# Learned estimates of DFT results for possibly hypothetical materials

Crystal & Symmetry & Method & Energy of formation [eV/atom] \\
\hline
Ag$_3$Ge$_2$ & C2/m, #12 & ML-r²SCAN & 0.2 \\